{"formula": "ordered VOsReGe₀.₅Si₀.₅", "sg": "No. 115", "xc": "ML-r²SCAN", "sunlight absorbed by an opaque piece [%]": 43.6}
{"formula": "IrZr₆Ge₂", "sg": "No. 189", "xc": "ML-r²SCAN", "permittivity at 633 nm (ε1)": -1.3}